ML-r²SCAN+rVV10 predicts that a neutral vacant O site (Va_O) in RbBaCaLuO4 in P2/m, No. 10 (O-rich) has an E_f of 6.72 eV.